ML-r²SCAN predicts that amorphous 72.6TiO$_{2}$·14Ta$_{2}$O$_{5}$·13.4La$_{2}$O$_{3}$ (remark: a learned potential made the glass) has a static dielectric constant of 26.4.